Na₇Ti₇As₇PtO₃₇ in C2, monoclinic (at T = 300 K) was studied in ML-r²SCAN, where its median lifetime of heat-carrying phonons equals 2.37 ps.